Estimated by a model fitted to DFT

ML-predicted r2SCAN+rVV10 gives CuAl (001) with an AuZn (100) overlayer an ideal work of separation (W_sep) of 2.8 J/m^2.

ML-predicted r2SCAN+rVV10 gives rhenium (0001) in contact with lanthanum aluminate (10−14) (rhombohedral perovskite type) (remark: this method failed a lab check: a work of adhesion's change between two substrates) a separation work of 1.5 J/m^2.

ML-predicted r2SCAN+rVV10 gives HfMo2 (100) with a Nb3Si2 (100) overlayer an ideal work of separation (W_sep) of 4.8 J/m^2.

ML-predicted r2SCAN+rVV10 predicts that Y2BiO2 (101) with an osmium (0001) overlayer has an ideal work of separation (W_sep) of 1.8 J/m^2.

ML-predicted r2SCAN+rVV10 gives cesium peroxide (010) with a zinc telluride (110) overlayer an ideal work of separation (W_sep) of 0.3 J/m^2.

ML-predicted r2SCAN+rVV10 predicts that copper(I) bromide (110) with a tungsten carbide (10-10) overlayer (remark: this method failed a lab check: work of separation) has an ideal work of separation (W_sep) of 1.2 J/m^2.

ML-predicted r2SCAN+rVV10 gives diniobium carbide (100) with a zirconium nitride (100) overlayer an ideal work of separation (W_sep) of 3.3 J/m^2.

ML-predicted r2SCAN+rVV10 predicts that indium fluoride (0001) with a Hf3AlN (010) overlayer (remark: this method failed a lab check: work of separation) has an ideal work of separation (W_sep) of 3.3 J/m^2.

ML-predicted r2SCAN+rVV10 predicts that lutetium titanate (100) with a cesium zirconium chloride (100) overlayer has an ideal work of separation (W_sep) of 0.7 J/m^2.

ML-predicted r2SCAN+rVV10 gives silicon disulfide (010) with a TbMg (100) overlayer (remark: this method failed a lab check: work of separation) an ideal work of separation (W_sep) of 2.3 J/m^2.

ML-predicted r2SCAN+rVV10 predicts that ditantalum nitride (0001) with a Ti2GaN (0001) overlayer has an ideal work of separation (W_sep) of 6.4 J/m^2.

ML-predicted r2SCAN+rVV10 predicts that titanium aluminide (101) in contact with magnesium aluminate (001) (spinel type) (remark: this method failed a lab check: a work of adhesion's change between two substrates) has a separation work of 0.8 J/m^2.

ML-predicted r2SCAN+rVV10 gives Nb3B4 (101) with a hafnium nitride (100) overlayer an ideal work of separation (W_sep) of 3.4 J/m^2.

ML-predicted r2SCAN+rVV10 predicts that neodymium hexaboride (111) with a CoSn (10-10) overlayer has an ideal work of separation (W_sep) of 2.1 J/m^2.

ML-predicted r2SCAN+rVV10 predicts that copper (111) in contact with Ti-terminated titanium silicon carbide (0001) (312 MAX type) (remark: this method has passed no lab check, and failed one on pairs that react) has a separation work of 4.1 J/m^2.

ML-predicted r2SCAN+rVV10 gives aluminum (100) with a HoTl (100) overlayer an ideal work of separation (W_sep) of 2.3 J/m^2.

ML-predicted r2SCAN+rVV10 predicts that Sb(0001) on Ta2O5(110) (B-type pentoxide structure) (remark: this method failed a lab check: a work of adhesion's change between two substrates) has a separation work of 0.4 J/m^2.

ML-predicted r2SCAN+rVV10 predicts that Hf2Te (001) with an YbHg (100) overlayer has an ideal work of separation (W_sep) of 1.5 J/m^2.

ML-predicted r2SCAN+rVV10 gives ditellurium pentoxide (100) with a Ba2PCl (0001) overlayer an ideal work of separation (W_sep) of 1.2 J/m^2.

ML-predicted r2SCAN+rVV10 gives barium chloride (001) with a Ti2AlC (0001) overlayer (remark: this method failed a lab check: work of separation) an ideal work of separation (W_sep) of 1 J/m^2.

ML-predicted r2SCAN+rVV10 gives YGe (001) with a gold (111) overlayer an ideal work of separation (W_sep) of 2.2 J/m^2.

ML-predicted r2SCAN+rVV10 gives ruthenium (0001) with a SrHg (111) overlayer an ideal work of separation (W_sep) of 2.3 J/m^2.

ML-predicted r2SCAN+rVV10 gives Pm-3m TiTc(111) on Fm-3m TiN(100) an ideal work of separation (W_sep) of 3 J/m^2.

ML-predicted r2SCAN+rVV10 gives aluminum nitride (0001)B with a barium iodide (001) overlayer an ideal work of separation (W_sep) of 0.8 J/m^2.

ML-predicted r2SCAN+rVV10 gives iridium (111) in contact with strontium fluoride (111) (fluorite type) (remark: this method failed a lab check: a work of adhesion's change between two substrates) a separation work of 0.6 J/m^2.

ML-predicted r2SCAN+rVV10 gives titanium (0001) in contact with ruthenium dioxide (110) (rutile type) (remark: this method has passed no lab check, and failed one on pairs that react) a separation work of 7.2 J/m^2.

ML-predicted r2SCAN+rVV10 gives MnGa (001) with a trinickel phosphide (110) overlayer an ideal work of separation (W_sep) of 3.4 J/m^2.

ML-predicted r2SCAN+rVV10 predicts that tetragonal yttrium disilicide (001) with a molybdenum mononitride (10-10) overlayer has an ideal work of separation (W_sep) of 2.8 J/m^2.

ML-predicted r2SCAN+rVV10 gives Pm-3m YPd3(100) on P42/mnm MgTa2O6(100) (remark: this method failed a lab check: work of separation) an ideal work of separation (W_sep) of 1.4 J/m^2.

ML-predicted r2SCAN+rVV10 predicts that Sr3Ti2O7 (001) with a diplatinum silicide (112) overlayer (remark: this method failed a lab check: work of separation) has an ideal work of separation (W_sep) of 1.2 J/m^2.

ML-predicted r2SCAN+rVV10 gives Ni3Sn4 (100) with a hafnium carbide (100) overlayer an ideal work of separation (W_sep) of 2.5 J/m^2.

ML-predicted r2SCAN+rVV10 predicts that HfMo2 (110) with a TiRu (111) overlayer has an ideal work of separation (W_sep) of 5.3 J/m^2.